Task: estimate the ML-DFT (r2SCAN) result for tetragonal TaFeMo6 (P4/mmm, no. 123).
Answer: single-crystal elastic constant C66 94.9 GPa

Q: What does ML-DFT (r2SCAN) give for Mn6Cr5Au (Immm)?
A: The single-crystal elastic constant C66 is 82.0 GPa.

Task: estimate the ML-DFT (r2SCAN) result for monoclinic La3Tb9Br20 (Cm, no. 8).
Answer: single-crystal elastic constant C66 15.5 GPa

Task: estimate the ML-DFT (r2SCAN) result for monoclinic V14Fe7Te28As2SeS2 (Cm, no. 8).
Answer: single-crystal elastic constant C66 22.1 GPa

Task: estimate the ML-r2SCAN+rVV10 result for CsTlSn2Te6 (C2/m).
Answer: single-crystal elastic constant C66 5.2 GPa

Q: What does ML-DFT (r2SCAN) give for tetragonal Ag8Sn (I4/mmm, no. 139)?
A: The single-crystal elastic constant C66 is 12.6 GPa.

Q: What does ML-DFT (r2SCAN) give for tetragonal AcBiO2Te (I4mm, no. 107)?
A: The single-crystal elastic constant C66 is 43.3 GPa.

Task: estimate the ML-DFT (r2SCAN) result for monoclinic Ca2VO3(AsO4) (Cm, no. 8).
Answer: single-crystal elastic constant C66 25.6 GPa

Q: What does ML-DFT (r2SCAN) give for orthorhombic Zn4O(PO4)2 (Pnma, no. 62)?
A: The single-crystal elastic constant C66 is 40.7 GPa.

Q: What does ML-DFT (r2SCAN) give for orthorhombic Y4V3CuPt4 (Amm2, no. 38)?
A: The single-crystal elastic constant C66 is 53.7 GPa.

Q: What does ML-r2SCAN+U give for monoclinic GeVF4 (C2/c, no. 15)?
A: The single-crystal elastic constant C66 is 18.7 GPa.

Task: estimate the ML-DFT (r2SCAN) result for monoclinic CrMg5Pd6 (P2/m, no. 10).
Answer: single-crystal elastic constant C66 55.8 GPa

Q: What does ML-DFT (r2SCAN) give for orthorhombic CaYGe3 (Pmmn, no. 59)?
A: The single-crystal elastic constant C66 is 48.9 GPa.

Task: estimate the ML-r2SCAN+rVV10 result for tetragonal YSnSe (P4/nmm, no. 129).
Answer: single-crystal elastic constant C66 69.8 GPa

Task: estimate the ML-DFT (r2SCAN) result for monoclinic RhCu3Ge4 (Pm, no. 6).
Answer: single-crystal elastic constant C66 69.4 GPa

Q: What does ML-r2SCAN+rVV10 and r2SCAN give for Ag2MgSiO4 (I-42m)?
A: The single-crystal elastic constant C66 is 37.0 GPa.

Task: estimate the ML-DFT (r2SCAN) result for tetragonal MgZrMo (P4/nmm, no. 129).
Answer: single-crystal elastic constant C66 43.0 GPa

Q: What does ML-DFT (r2SCAN) give for tetragonal BaMn2Si2 (I4/mmm, no. 139)?
A: The single-crystal elastic constant C66 is 47.4 GPa.

Q: What does ML-DFT (r2SCAN) give for orthorhombic Y14PPd37Au7 (Pbam, no. 55)?
A: The single-crystal elastic constant C66 is 54.8 GPa.

Task: estimate the ML-r2SCAN+rVV10 result for tetragonal LaInSb2 (P4/mmm, no. 123).
Answer: single-crystal elastic constant C66 29.3 GPa

Q: What does ML-DFT (r2SCAN) give for tetragonal BaAlZn2Ga (I4mm, no. 107)?
A: The single-crystal elastic constant C66 is 27.2 GPa.

Task: estimate the ML-DFT (r2SCAN) result for Sr11Ca3 (P4/mmm).
Answer: single-crystal elastic constant C66 9.6 GPa

Task: estimate the ML-r2SCAN+rVV10 result for monoclinic InS2 (C2/m, no. 12).
Answer: single-crystal elastic constant C66 18.8 GPa

Q: What does ML-DFT (r2SCAN) give for triclinic Y6Al2Ga4Co3Cu (P1, no. 1)?
A: The single-crystal elastic constant C66 is 60.3 GPa.

Task: estimate the ML-DFT (r2SCAN) result for triclinic NiRuCo6 (P1, no. 1).
Answer: single-crystal elastic constant C66 114.8 GPa

Task: estimate the ML-DFT (r2SCAN) result for tetragonal Si2CuN2 (I4/mmm, no. 139).
Answer: single-crystal elastic constant C66 115.3 GPa

Task: estimate the ML-DFT (r2SCAN) result for tetragonal V12IrSi3 (I4/mmm, no. 139).
Answer: single-crystal elastic constant C66 102.6 GPa

Task: estimate the ML-DFT (r2SCAN) result for tetragonal Sr4ScHO5 (I-4, no. 82).
Answer: single-crystal elastic constant C66 39.9 GPa

Task: estimate the ML-DFT (r2SCAN) result for Y3SiTe2 (C2/m).
Answer: single-crystal elastic constant C66 39.5 GPa

Q: What does ML-DFT (r2SCAN) give for orthorhombic LuMnS3 (Pnma, no. 62)?
A: The single-crystal elastic constant C66 is 43.2 GPa.

Q: What does ML-DFT (r2SCAN) give for triclinic Nd4B2Pb3O12 (P-1, no. 2)?
A: The single-crystal elastic constant C66 is 33.3 GPa.

Q: What does ML-DFT (r2SCAN) give for Ba2Ir2CdSn3 (Cm)?
A: The single-crystal elastic constant C66 is 23.9 GPa.